Learned estimates of DFT results for possibly hypothetical materials:

ML-r2SCAN+SOC run on Sr2Ag2Se2BrF (Pmma) finished: spin-splitting parameter α of the valence band = 0.0000 eV Å
ML-r2SCAN+SOC run on Pb2GeI6 (#162) finished: spin-splitting parameter α of the valence band = 0.0000 eV Å
ML-r2SCAN+SOC run on SnSeO4 (#62) finished: spin-splitting parameter α of the valence band = 0.0000 eV Å
ML-r2SCAN+SOC run on Sr3Al4O9 (R-3m) finished: spin-splitting parameter α of the valence band = 0.0000 eV Å
ML-r2SCAN+SOC run on ThPbBa2O6 (#148) finished: spin-splitting parameter α of the valence band = 0.0000 eV Å
ML-r2SCAN+SOC run on Cs6Br5F (#12) finished: spin-splitting parameter α of the valence band = 0.0000 eV Å
ML-r2SCAN+SOC run on Ba3Ra2Sr5Mg5P10 (Cmc21) finished: spin-splitting parameter α of the valence band = 0.1409 eV Å
ML-r2SCAN+SOC run on Sr6ScGaB6O18 (#148) finished: spin-splitting parameter α of the valence band = 0.0000 eV Å
ML-r2SCAN+SOC run on CdB7 (#74) finished: spin-splitting parameter α of the valence band = 0.0000 eV Å
ML-r2SCAN+SOC run on Ga2MgS4 (#227) finished: spin-splitting parameter α of the valence band = 0.0000 eV Å
ML-r2SCAN+SOC run on Ag2SiS3 (#14) finished: spin-splitting parameter α of the valence band = 0.0000 eV Å
ML-r2SCAN+SOC run on La2AuInSe5 (Cmc21) finished: spin-splitting parameter α of the valence band = 0.2606 eV Å
ML-r2SCAN+SOC run on B4SbO6F3 (P-31m) finished: spin-splitting parameter α of the valence band = 0.0000 eV Å
ML-r2SCAN+SOC run on AgLa2SbO6 (R-3) finished: spin-splitting parameter α of the valence band = 0.0000 eV Å
ML-r2SCAN+SOC run on Hf3TiO8 (P-1) finished: spin-splitting parameter α of the valence band = 0.0000 eV Å
ML-r2SCAN+SOC run on Rb2TaTlVCo3O12 (Cm) finished: spin-splitting parameter α of the valence band = 0.0872 eV Å